These notes report only estimates from a machine-learned model of what the named methods would give, not calculations or measurements. Some random noise has been added.

Using ML-predicted r2SCAN, we find that the interfacial work of separation for the Ba(110)/MoC(10-10) (tungsten carbide structure) junction incorporating B at a coverage of 0.83 ML (remark: not checked against measurements) is about 2.80 J/m2.
Entry for Sn(100) on Al-ended V2AlC(0001) (211 MAX structure) with 1/3 ML of B trapped beneath the film (remark: not checked against measurements): ML-predicted r2SCAN work of separation after relaxation = 1.03 J/m².
Note that the ML-predicted r2SCAN work of separation (relaxed separated slabs minus the joined interface, per unit area, with the impurity on its preferred side) for X1 oxyorthosilicate-type La2SiO5(100) coated with Sb(0001), with 1.9 atoms/nm² of C at the boundary (remark: not checked against measurements) is 0.4 J/m².
We report the ML-predicted r2SCAN+rVV10 work of separation (relaxed, with the impurity staying on whichever surface gives the lower energy) for a layer of Al(001) on a substrate of VN(001) (rock salt structure) with Cl impurities at 2.7e14 cm⁻² sandwiched between them (remark: this method has passed no lab check, and failed one on pairs that react) as 0.9 J/m2.
Density functional theory with ML-predicted r2SCAN puts the relaxed interfacial work of separation for the In(101)/B-ended aluminium diboride-type VB2(0001) boundary decorated with 5.8 Cl atoms per square nanometre (remark: not checked against measurements) at 1.2 J/m².
The separation energy per unit area (after relaxation, impurity kept on the side that minimizes the energy) for a layer of Ni(111) on a substrate of rutile-type SnO2(100) with Cl at a coverage of 0.21 ML sandwiched between them (remark: not checked against measurements), according to ML-predicted r2SCAN, is about 0.4 J/m2.
For the In(101)/rock salt-type ZrC(001) interface after the addition of F at a coverage of 1.25 ML (remark: this method has passed no lab check, and failed one on pairs that react), ML-predicted r2SCAN+rVV10 gives the work of separation (relaxed, with the impurity staying on whichever surface gives the lower energy) as 1.4 J/m².
Checked the ML-predicted r2SCAN relaxed adhesion energy (work per area to split the interface, minimized over which surface keeps the impurity) for the interface between Sn(100) and TiSi2(010) (C54 structure) containing 10.7 atoms/nm² of Zr (remark: not checked against measurements) and got about 2.7 J/m2.
For a film of Cd(0001) on matlockite-type LaOBr(001) with 12.2 atoms/nm² of Cl at the interface (remark: not checked against measurements), the ML-predicted r2SCAN relaxed film-substrate work of separation is 0.1 J/m².
